# Neural-network predictions for materials that may not exist (not calculations)

Crystal, Symmetry, Case, Method, Remark, Transition level below conduction band (+1/0) [eV]
Nb3As2Te5, I-43m, As vacancy, ML-r2SCAN with HSE06 band edges, further charges may be stable, 0.59
N3 W1 Y1, "R-3, No. 148", V_{N} center, ML-DD-RSH-CAM, further charges may be stable, 0.40